Surrogate-model predictions

Task: estimate the ML-HSE result for interstitial H next to interstitial K in α-quartz SiO2 in P3221.
Answer: association energy (energy released on pairing) for (H_{i}–K_{i})^{×} from H_{i}′ + K_{i}^{•} 1.84 eV

Task: estimate the ML-predicted HSE result for a defect pair of Hf-site Mo and Hf-site Re in ferroelectric orthorhombic HfO2.
Answer: association energy (energy released on pairing) for neutral pair from neutral constituents 0.22 eV

Q: What does ML-predicted HSE give for a defect pair of Al-site Sn and a Fe interstitial defect in 2H-AlN?
A: The association energy (energy released on pairing) for neutral pair from neutral constituents is 0.71 eV.

Task: estimate the estimated HSE result for a defect pair of Al-site Ag and O-site N in theta-Al2O3 in C2/m, No. 12.
Answer: association energy (energy released on pairing) for (Ag_{Al}–N_{O})′ from Ag_{Al}′ + N_{O}^{×} 1.09 eV

Task: estimate the ML-predicted HSE result for a defect pair of Se-site F and an O interstitial defect in sphalerite ZnSe.
Answer: association energy (energy released on pairing) for (F_{Se}–O_{i})^{•} from F_{Se}^{•} + O_{i}^{×} 0.64 eV

Task: estimate the surrogate HSE result for Cd on Ga's site next to Y on Ga's site in wurtzite GaN in P63mc.
Answer: association energy (energy released on pairing) for neutral pair from neutral constituents 0.04 eV

Task: estimate the ML-estimated HSE result for a defect pair of Si-site Ag and an O interstitial defect in 4H-SiC.
Answer: association energy (energy released on pairing) for (Ag_{Si}–O_{i})^{•} from Ag_{Si}^{×} + O_{i}^{•} 1.19 eV

Q: What does ML-estimated HSE give for a defect pair of Zn-site Al and Ga-site Sr in monoclinic InGaZnO4 in P2/m, No. 10 (alloy with ordered site occupancy)?
A: The association energy (energy released on pairing) for (Al_{Zn}–Sr_{Ga})^{•} from Al_{Zn}^{•} + Sr_{Ga}^{×} is 0.17 eV.

Task: estimate the surrogate HSE result for a defect pair of O-site Te and a N interstitial defect in monoclinic ZrO2 in P21/c, No. 14.
Answer: association energy (energy released on pairing) for (Te_{O}–N_{i})′′ from Te_{O}^{×} + N_{i}′′ 0.34 eV

Task: estimate the estimated HSE result for C on As's site next to Ga on As's site in zinc-blende GaAs in F-43m.
Answer: association energy (energy released on pairing) for (C_{As}–Ga_{As})′ from C_{As}′ + Ga_{As}^{×} 0.24 eV

Q: What does ML-predicted HSE give for a defect pair of Ge-site As and Si-site C in zincblende SiGe in F-43m, No. 216 (alloy with ordered site occupancy)?
A: The association energy (energy released on pairing) for neutral pair from neutral constituents is 0.06 eV.

Q: What does ML-predicted HSE give for a defect pair of W-site La and a Cu interstitial defect in 2H-WSe2 in P63/mmc, No. 194?
A: The association energy (energy released on pairing) for E_F = E_v + E_g/2 is 0.69 eV.